Compound, Symmetry, System, Functional, Remark, Result
Ru2AgK3O8, No. 15, (010) surface, ML-r²SCAN, -, ionization potential (IP) 4.68 eV
"sodium tantalate/Ba0.5Sr0.5Hf0.75Ti0.25O3 heterojunction, (001) orientation, at the in-plane lattice constant of LaLu0.75Y0.25O3", -, -, an ML model of a dielectric-dependent hybrid + SOC, this method failed a lab check, conduction-band offset (Ba0.5Sr0.5Hf0.75Ti0.25O3 minus NaTaO3) 0.55 eV
film of Cmcm YGe3 (001) on I-42m copper zinc germanium sulfide (110), -, -, ML-r2SCAN+rVV10, this method failed a lab check, interfacial work of separation 1.12 J/m2
Cu3GdO3, No. 52, "V_Cu^{0}, Cu-rich regime", ML-r²SCAN, -, defect formation energy 0.41 eV
Y2Cr3O12, P-1, (01-1) surface, ML-r2SCAN+U, -, ionization potential (IP) 8.01 eV
amorphous LaSnSe (atomic ratio La:Sn:Se = 35:29:36), -, -, ML-r2SCAN+rVV10, a learned potential made the glass, Young's modulus E 44.9 GPa
amorphous Sr23.6Si13.1Y5.5O57.9, -, -, ML-r²SCAN, a learned potential made the glass, per-atom formation energy -3.25 eV atom⁻¹
NaNi2AlO6, C2/m, -, "ML-HSE06, on the structure from r2SCAN", -, high-frequency dielectric constant 4.70
Cs2Tl2NiSn2Te9, Fmmm, "(012) surface, from the bulk band edges", ML-HSE06, -, ionization potential (IP) 4.86 eV
AgGaSi2Se6, P-31c, "Ga vacancy, in the growth that favours it most", ML-r2SCAN+rVV10 with HSE06 band edges, further charges may be stable, ΔHf (EF = E_VBM + Eg/2) 0.97 eV
SrTeIr, No. 74, (100) surface, ML-r²SCAN, -, r²SCAN ΔE_ads(N) 0.06 eV
ZnSO4, No. 63, -, ML-r²SCAN, without LO-TO splitting, highest optical phonon frequency at Γ 1222 cm-1